| Formula | Symmetry | Method | Bulk modulus B [GPa] |
|---|---|---|---|
| rhombohedral intermetallic Mn3Nb4V3Mo2 | R-3m, rhombohedral | ML-r²SCAN | 155 |
| MgTa2O6 | P-3 | ML-r²SCAN | 141 |